According to ML-r²SCAN, largely disordered Hf3Cr on amorphous Al2O3 (remark: a learned potential made the glass) has a unrelaxed work of separation of 4.22 J/m².
At the ML-r²SCAN level, a v$_{La}^{0}$ center in La$_{8}$Rh$_{3}$IrAu$_{4}$ (space group R$\bar{3}$m) (La-rich limit) shows a defect formation energy of 3.10 eV.
According to ML-HSE06+SOC, CdSe/Hg0.4375Cd0.5625Se on ZnTe(001) (remark: this method failed a lab check) has a hole barrier from the first layer into the second of -0.24 eV.
According to ML-r²SCAN, the Ac$_{3}$YSi$_{8}$Au$_{8}$(011) surface (space group P2$_{1}$/c) has a work function of 3.82 eV.
At the ML-r2SCAN+rVV10 level, 60.9B$_{2}$O$_{3}$·20.9Al$_{2}$O$_{3}$·18.2SiO$_{2}$ glass (remark: a learned potential made the glass) shows a formation energy of -2.70 eV/atom.
At the ML-r2SCAN with hybrid band edges level, the 4H-SiC–Sc$_{0.8}$Tm$_{0.2}$O$_{1.09}$N$_{0.27}$ interface (remark: a learned potential made the glass; this method failed a lab check; 4f levels left out) shows an electron barrier of 0.19 eV.
At the ML-HSE06 with spin-orbit coupling level, LiLa$_{2}$Zr$_{3}$Co$_{4}$AuPb$_{2}$Sn$_{3}$ (space group I$\bar{4}$m2) shows an estimated band gap of 0.65 eV.
At the ML-r2SCAN with HSE06 band edges level, SiGe (110) covered by CuS (remark: this method failed a lab check) shows an electron barrier of 0.58 eV.
At the ML-HSE level, BaNi3(CO3)4 (space group R32) shows an estimated band gap of 5.03 eV.
According to ML-r²SCAN, a single S ↔ Cl site swap in SOCl$_{2}$ (space group P2$_{1}$/c) (charge: 0) has an energy to exchange two nearby atoms of 1.65 eV.
At the ML-DD-RSH-CAM level, a Se$_{B}$ center in SrB$_{2}$Se$_{4}$ (space group P2$_{1}$/c) (remark: further charges may be stable) shows a transition level above valence band (0/-1) of 1.26 eV.
According to ML-r2SCAN+rVV10 with HSE06 band edges, tetragonal NaMgAs (101) on a tetragonal BaTiO$_{3}$ (100) substrate has a valence offset (film less substrate) of 2.99 eV.